Predictions of a model fitted to DFT.

* tetragonal ThOSe(001) with a cubic CuBr(110) overlayer: ML-r²SCAN+rVV10 with HSE06 band edges VBO (CuBr relative to ThOSe) 0.5 eV
* a-Zn-Ge-Ti-O (cation ratio Zn:Ge:Ti = 59:32:9): ML-r²SCAN+rVV10 (remark: a learned potential made the glass) modulus of elasticity 86 GPa
* orthorhombic Cu₃Al(100)/tetragonal ThOS(001) interface: ML-r²SCAN+rVV10 (remark: this method failed a lab check) interface separation energy 1.1 J m-2
* CaZn₂WN₄ (Pmn2₁): ML-r²SCAN (remark: without LO-TO splitting) highest phonon wavenumber at q = 0 (without LO–TO splitting) 906 cm-1
* double-layer Mn₂Ga₂S₅: ML-r²SCAN+rVV10 (remark: this method failed a lab check) separation work 0.27 J m-2
* Y5Si3 on Cd2SeTe(001): ML-r²SCAN energy per unit interface area -1.3 J m-2
* tetragonal NiF₂(110) with an orthorhombic PtGeSe(010) overlayer, coincidence cell 2: ML-r²SCAN+rVV10 with HSE06 band edges VBO (PtGeSe relative to NiF₂) 2.7 eV
* Zn16Si15N32Po (P-4): ML-HSEsol estimated E_gap 2.8 eV
* Al₄TlGaS₈ (P1), (120) surface plane, from the bulk band edges: ML-HSE IP 7.2 eV
* SiO₂/HfO₂ (amorphous, oxide dipole layer with Zr/Mg = 75/25): ML-r²SCAN (remark: a learned potential made the glass; this method failed a lab check; the HfO2 is largely crystalline) ΔV_th -0.14 V
* a-Si₂₁.₅Zr₁₅O₄₄.₄N₁₉: ML-r²SCAN (remark: a learned potential made the glass) DC dielectric constant 12
* Cs₄Rb₂CrSe₈ (P2/m): ML-HSE high-frequency dielectric constant ε_∞ 4.4
* NbPt₆In (P4/mmm): ML-r²SCAN ΔH_f -0.6 eV per atom
* RbSiBiRuS5 (Pmmm), at 300 K: ML-r²SCAN+rVV10 κ_L (isotopically pure) 1.7 W m⁻¹ K⁻¹
* In0.4375Al0.5Ga0.0625As/In0.375Ga0.625P on GaAs0.61P0.39(001): ML-HSE06+SOC (remark: this method failed a lab check) CBO (In₀.₃₇₅Ga₀.₆₂₅P relative to In₀.₄₃₇₅Al₀.₅Ga₀.₀₆₂₅As) 0.2 eV
* C₁₀H₁₅NSr₂ (P-6): ML-r²SCAN+rVV10 electron effective mass 2.4 m₀
* Cs₂CdSnO₄ (P4/m): ML-r²SCAN+rVV10 electron effective mass 0.4 m₀
* film of Ru₃Mn on a-Al₂O₃: ML-r²SCAN (remark: a learned potential made the glass) work of adhesion W_ad for rigid separation 1.6 J m-2
* CoNi₃Ca₄ (Im-3m): ML-r²SCAN ΔH_f 0.1 eV per atom
* Ti₂Sr₃NiPt₄ (P-42m), (001) surface plane: ML-r²SCAN surface formation energy 0.6 J m-2
* BiTe (C2/m): ML-r²SCAN+rVV10 (remark: without LO-TO splitting) highest phonon wavenumber at q = 0 (without LO–TO splitting) 141 cm-1
* a-Sr-La-O (cation ratio Sr:La = 51:49): ML-r²SCAN+rVV10 (remark: a learned potential made the glass) material density 5.2 g cm⁻³
* La₂GeO₄Se (Pbcm): ML-r²SCAN (remark: without LO-TO splitting) highest phonon wavenumber at q = 0 (without LO–TO splitting) 773 cm-1
* a-Hf-Ge-W-O (cation ratio Hf:Ge:W = 55:26:19): ML-r²SCAN+rVV10 (remark: a learned potential made the glass) ΔE_form -2.8 eV per atom
* C₄H₈N₂O₃ (P2₁/c): ML-r²SCAN+rVV10 G 8 GPa
* Ag(100)–monolayer GaTe interface: ML-r²SCAN+rVV10 work of adhesion W_adh for rigid separation 0.6 J m-2
* CaYCuSe₂S (Cmcm), point defect V(S)⁰, S-rich conditions: ML-r²SCAN+rVV10 formation energy 4.2 eV
* KMg₂Si₃O₈(OH) (P-1), (100) surface plane: ML-r²SCAN IP 6.5 eV
* GaN(000-1)/Nb₃Sb interface: ML-r²SCAN energy per unit interface area 0.7 J m-2
* C20H20Se2 (P63/mmc): ML-HSE estimated E_gap 3.7 eV
* Zn₀.₃₁₂₅Mg₀.₆₈₇₅Se₀.₃₁₂₅Te₀.₆₈₇₅/In₀.₇₅Al₀.₂₅As₀.₃₇₅Sb₀.₆₂₅ interface, coherently strained to (110)-oriented Zn₀.₃₁₂₅Mg₀.₆₈₇₅Te: ML-HSE06+SOC (remark: this method failed a lab check) VBO (Zn₀.₃₁₂₅Mg₀.₆₈₇₅Se₀.₃₁₂₅Te₀.₆₈₇₅ relative to In₀.₇₅Al₀.₂₅As₀.₃₇₅Sb₀.₆₂₅) -1.1 eV
* Co₃Ni₂Pt₄ (Cm): ML-r²SCAN plasma frequency 5.2 eV